# Estimates from a network trained on simulations for materials that may not exist

Crystal & Space group & Case & Theory & κ$_L$ [W/m·K] \\
\hline
SnCd$_3$Be$_4$Ge$_3$Se$_4$ & I-4 & T/K = 300 & ML-r²SCAN+rVV10 & 6.4 \\
Pb$_3$P$_2$O$_8$ & P-1 & T/K = 300 & ML-r²SCAN+U & 0.74 \\
Ag3Cr3TiS8 & Cm & at 300 K & ML-DFT-r2SCAN & 1.31 \\
CaAg2ZnF8 & P-1 & at 300 K & ML-DFT-r2SCAN & 1.45 \\
InCs & P-43n & T/K = 300 & ML-DFT-r2SCAN & 0.37 \\
BKF6 & R-3 & at 300 K & ML-DFT-r2SCAN & 0.87 \\
K16Li14Hf7Ni3Se32 & Cc & at 300 K & ML-r²SCAN+rVV10 & 0.69 \\
H$_2$S & P3 & T/K = 300 & ML-r²SCAN+rVV10 & 2.09 \\
VFeMg$_{14}$O$_{16}$ & P4/mmm & T/K = 300 & ML-r²SCAN+U & 28.1 \\
SrTe2BiGa & P3m1 & at 300 K & ML-r²SCAN+rVV10 & 1.79 \\
In$_4$Ba$_5$Te$_4$O$_7$ & Imm2 & T/K = 300 & ML-r²SCAN+rVV10 & 1.66 \\
HfBa$_3$Ge$_2$O$_9$ & C2 & T/K = 300 & ML-r²SCAN+U & 3.00 \\
Ge$_4$C$_2$S$_9$ & P-3m1 & T/K = 300 & ML-DFT-r2SCAN & 1.45 \\
MgSr$_2$Br$_6$ & P-3m1 & T/K = 300 & ML-DFT-r2SCAN & 0.77 \\
Sr8Zr16Se9O27F8 & C2/m & at 300 K & ML-DFT-r2SCAN & 2.98 \\
In$_4$Sr$_5$Te$_4$S$_7$ & P1 & T/K = 300 & ML-r²SCAN+rVV10 & 1.02 \\
Th3(BO3)4 & I-43d & at 300 K & ML-DFT-r2SCAN & 2.15 \\
OsCa$_4$O$_6$ & P2$_1$/c & T/K = 300 & ML-DFT-r2SCAN & 4.0 \\
SnGeSe$_2$ & P2$_1$/c & T/K = 300 & ML-r²SCAN+rVV10 & 1.69 \\
Mg$_6$BaRb$_4$Cl$_{18}$ & P1 & T/K = 300 & ML-r²SCAN+rVV10 & 0.54 \\
PaSr$_6$O$_8$ & Fm-3m & T/K = 300 & ML-DFT-r2SCAN & 3.36 \\
Ga$_4$MgAs$_4$Se & C2 & T/K = 300 & ML-DFT-r2SCAN & 17.0 \\
Ca2RuSbO6 & P21/m & at 300 K & ML-r²SCAN+U & 7.0 \\
Ti$_2$CoO$_5$ & C2/c & T/K = 300 & ML-DFT-r2SCAN & 6.7 \\